ML-r2SCAN meta-GGA gives the neutral point defect V$_\text{Cu}$ in CuSi$_{7}$Ti$_{4}$ (P$\bar{1}$, triclinic) (under copper-rich conditions) a formation enthalpy of 1.16 eV.
ML-r²SCAN+rVV10 predicts that the neutral point defect V$_\text{Se}$ in Se$_{3}$SiSn (R$\bar{3}$, rhombohedral) (under selenium-rich conditions) has a formation enthalpy of 2.02 eV.